Properties predicted by machine learning for materials that may not exist (not first-principles results).

| compound | method | remark | result |
|---|---|---|---|
| interface of BiIn0.5Sc0.5O3 with strontium zirconate (substrate: SrTiO3(001)) | an ML model of a dielectric-dependent hybrid + spin-orbit coupling | this method failed a lab check | valence band offset (BiSc0.5In0.5O3 relative to SrZrO3) 1.35 eV |
| interface of β-In0.25Al0.75GaO3 with β-Al0.5In0.25Ga1.25O3 (substrate: β-Al0.5Ga1.5O3(001)) | an ML model of a dielectric-dependent hybrid + spin-orbit coupling | this method failed a lab check | valence band offset (β-Al0.75In0.25GaO3 relative to β-Al0.5In0.25Ga1.25O3) -0.09 eV |
| interface of β-Al1.5In0.25Ga0.25O3 with β-AlGaO3 (substrate: β-Al0.5Ga1.5O3(010)) | an ML model of a dielectric-dependent hybrid + spin-orbit coupling | this method failed a lab check | valence band offset (β-Al1.5In0.25Ga0.25O3 relative to β-AlGaO3) -0.19 eV |
| PbTiO3/BaTiO3 on LSAT(001) | an ML model of a dielectric-dependent hybrid + spin-orbit coupling | this method failed a lab check | valence band offset (PbTiO3 relative to BaTiO3) 1.00 eV |
| β-Al0.75Ga1.25O3/β-Al0.75In0.25GaO3 on β-Al0.75Ga1.25O3(001) | an ML model of a dielectric-dependent hybrid + spin-orbit coupling | this method failed a lab check | valence band offset (β-Al0.75Ga1.25O3 relative to β-Al0.75In0.25GaO3) -0.07 eV |
| interface of LaY0.75Al0.25O3 with K0.5Na0.5Ta0.5Nb0.5O3 (substrate: NdScO3(001)) | an ML model of a dielectric-dependent hybrid + spin-orbit coupling | this method failed a lab check | valence band offset (LaAl0.25Y0.75O3 relative to K0.5Na0.5Ta0.5Nb0.5O3) -0.12 eV |
| interface of barium titanate with Pb0.5Sr0.5HfO3 (substrate: BaZrO3(001)) | an ML model of a dielectric-dependent hybrid + spin-orbit coupling | this method failed a lab check | valence band offset (BaTiO3 relative to Sr0.5Pb0.5HfO3) -0.17 eV |
| interface of PbHf0.5Zr0.5O3 with yttrium scandate (substrate: LaScO3(001)) | an ML model of a dielectric-dependent hybrid + spin-orbit coupling | this method failed a lab check | valence band offset (PbZr0.5Hf0.5O3 relative to YScO3) 0.68 eV |
| interface of LaSc0.5Al0.5O3 with Ba0.5Pb0.5Zr0.5Ge0.5O3 (substrate: BaTiO3(001)) | an ML model of a dielectric-dependent hybrid + spin-orbit coupling | this method failed a lab check | valence band offset (LaAl0.5Sc0.5O3 relative to Ba0.5Pb0.5Zr0.5Ge0.5O3) -0.50 eV |
| interface of strontium hafnate with La0.5Bi0.5Al0.25In0.75O3 (substrate: K0.5Na0.5TaO3(001)) | an ML model of a dielectric-dependent hybrid + spin-orbit coupling | this method failed a lab check | valence band offset (SrHfO3 relative to La0.5Bi0.5Al0.25In0.75O3) -1.23 eV |
| KNb0.75Sb0.25O3/SrZr0.25Sn0.75O3 on SrTiO3(001) | an ML model of a dielectric-dependent hybrid + spin-orbit coupling | this method failed a lab check | valence band offset (KNb0.75Sb0.25O3 relative to SrZr0.25Sn0.75O3) 0.31 eV |
| interface of SrTi0.25Sn0.75O3 with lead zirconate (substrate: CaSnO3(001)) | an ML model of a dielectric-dependent hybrid + spin-orbit coupling | this method failed a lab check | valence band offset (SrSn0.75Ti0.25O3 relative to PbZrO3) -1.36 eV |